compound, symmetry, case, theory, remark, result
ordered Sr0.5Ca0.5S, Fd-3m, -, ML-r2SCAN+rVV10, -, effective hole mass 0.95 m_e
LaCu3O6, P21/c, -, ML-hybrid DFT (HSE06), -, estimated bandgap 2.04 eV
Y5Sr2O12, Cm, "strontium–yttrium anti-site defect pair, charge: 0", ML-DFT (r2SCAN), -, site-exchange energy for two neighboring atoms 0.47 eV
R-3m PtCoO2(0001) on Pnma TiSi(001), -, -, ML-r2SCAN+rVV10, this method failed a lab check, interfacial work of separation 5.95 J m-2
La2Ni3 in contact with AlGaAs2 (110), -, -, ML-DFT (r2SCAN), -, interfacial energy σ -1.52 J m-2
"ErGa2 in contact with Si (100), with Mg segregated at the interface", -, -, ML-r2SCAN with HSE06 band edges, this method failed a lab check; 4f levels left out, Φ_Bn 0.23 eV
Ca(001) on Na2O(110) (antifluorite structure), -, -, ML-r2SCAN+rVV10, this method failed a lab check, interfacial work of separation 1.12 J m-2
N10H10I2O6, Cc, -, ML-r2SCAN+rVV10, -, effective hole mass 7.7 m_e
Sr2Bi2O7, Imma, -, ML-G0W0 from HSE06 with spin-orbit coupling, -, estimated bandgap 2.20 eV
ScZrCoRh, F-43m, -, ML-revTPSS, -, estimated bandgap 0.00 eV
Sr2H(001) surface, Pnma, -, ML-DFT (r2SCAN), -, work function 2.63 eV
β-Al0.5In0.25Ga1.25O3/β-AlGaO3 heterostructure on β-Al0.5In0.25Ga1.25O3(−201), -, -, an ML model of a dielectric-dependent hybrid+SOC, this method failed a lab check, conduction band discontinuity ΔE_c (positive if higher in β-AlGaO3) 0.51 eV
Pt9In2Sb(001) surface, P4/mmm, -, ML-DFT (r2SCAN), -, work function 4.65 eV
α-Ce(SO4)2·4H2O, -, -, ML-r2SCAN and r2SCAN+rVV10, -, static relative permittivity 10.2
InO2(112) surface, Pnma, -, an ML model of the study of adsorption in HSE06+D4 (starting from r2SCAN's structures), -, adsorption energy ΔE_H calculated with HSE06+D4 -2.05 eV
Zr (0001) [P63/mmc]/MoSe2 (0001) [P63/mmc] stack, -, -, ML-r2SCAN+rVV10, this method failed a lab check, interfacial work of separation 1.69 J m-2
MgTeO4, Imma, -, ML-r2SCAN+U, -, bulk modulus B 98 GPa
C11H16N2O3, P-1, -, ML-r2SCAN+rVV10, -, effective hole mass 9.3 m_e
Ga2AsP, R3m, Mg on Ga's site, ML-DD-RSH-CAM, further charges may be stable, (0/-) charge transition level above the VBM 0.02 eV
miassite (Rh17S15), -, -, ML-DFT (r2SCAN), -, free-carrier plasma frequency 2.34 eV
Ta3Al2C (110) [P4132] deposited on AlTaO4 (010) [Pbcn], -, -, ML-r2SCAN+rVV10 with HSE06 band edges, this method failed a lab check, Φ_Bn 0.64 eV
"ZrW2 (100) [Fd-3m]/SrTiO3 (100) [Pm-3m] stack, lattice match 2", -, -, ML-r2SCAN+rVV10, this method failed a lab check, interfacial work of separation 3.15 J m-2
K2Pt3TiI6Cl6, C2/m, -, ML-DFT (r2SCAN), -, enthalpy of formation -1.05 eV per atom
Sc4CuC2S, P-6m2, "neutral S-site vacancy (V_S), S-rich", ML-DFT (r2SCAN), -, energy of formation 4.47 eV